# Properties predicted by machine learning for known or invented materials

[ML-r²SCAN] monoclinic WBa2O2Se2 (001) surface (C2/m, #12), from the bulk band edges: ionization potential = 3.07 eV